Within ML-HSE06 + SOC, ZnTe0.875S0.125/Hg0.5625Zn0.25Mg0.1875S, pseudomorphic on InP(110) (remark: this method failed a lab check) is found to have an electron barrier from the first layer into the second of -1.5 eV. a (110)-oriented MoPb3Se2O12 surface in Pbcn was studied in ML-r2SCAN, where its surface energy equals 0.3 J/m2. Within ML-r2SCAN, the dilute limit of Cu doping in face-centered tetragonal In is found to have a heat of solution from its element of 0.8 eV. AgPS4 in P-1 was studied in ML-r2SCAN+rVV10, where its formation energy equals -0.1 eV/atom. SrNiF4 in Cmc2_1 was studied in ML-HSE06, where its electronic permittivity equals 2.3. Within ML-r2SCAN+rVV10, In(101) on SrMoO4(001) (scheelite structure) (remark: this method failed a lab check) is found to have a work of separation of 0.4 J/m². Within ML-RPBE, a (100)-oriented Mg2WRh20B6 surface in Fm-3m is found to have an adsorption energy of OH by RPBE of -0.5 eV. HfScPt2Cu2Mn2 in P-4m2 was studied in ML-r2SCAN, where its estimated band gap equals 0.0 eV. BaP6N12H4 in Cmce was studied in ML-r2SCAN, where its static dielectric constant equals 8. NiAl(110)/orthorhombic perovskite-type SrHfO3(001) was studied in ML-r2SCAN+rVV10 with HSE06 band edges, where its electron barrier equals 1.9 eV. a (10-11)-oriented Pu5Pb4 surface in P6_3/mcm was studied in ML-r2SCAN, where its work function equals 3.4 eV. Within ML-r2SCAN with HSE06 band edges, the interface between Hf2Ga and InP(001) (remark: this method failed a lab check) is found to have an electron barrier of 0.3 eV.